Estimates, from a fitted model

# ML-estimated Debye temperature Θ_D [kelvins]; ML-estimated polycrystalline bulk modulus [GPa]; ML-estimated elastic modulus [GPa]
SrCu2As1.79Sb0.21 = 237 64 72
BaTmCuTe3 = 181 39.1 52
CaGe2Ir (Cmcm) = 266 99 115
CeTaSb3 = 207 83 99
GeRu2 = 360 236 232
Zr4GeMn = 324 116 159
Au0.4Pt0.6Te2 = 188 57 70
Eu0.02Cr0.98As = 364 102 155
CaSn0.75Pd0.25F4 (I4/mcm) = 322 54 63
Ho2Ga6Ir = 305 100 142
CrCoFeAs = 354 171 176
CaSi4Pd9 = 287 160 142
Ca2CuTe0.27W0.73O6 (I4/m) = 432 138 161
BiV4HO12 = 339 65 72
Gd3Bi4Ir3 = 189 106 107
BaCdCoAs2 = 237 53 78
NaBi2 = 123 32.7 26.5
Fe0.72Co0.28Sb2S4 = 243 38.1 49.6
CaCr2Pt2 = 254 125 119
Sr2Ag6As5 = 201 58 67
YbCuGe3 = 271 81 93
Dy3V18In3Ag3Mo2 = 332 132 144
CaSnP2 = 274 49.4 52
Ho2ZnIr5P2 = 266 208 212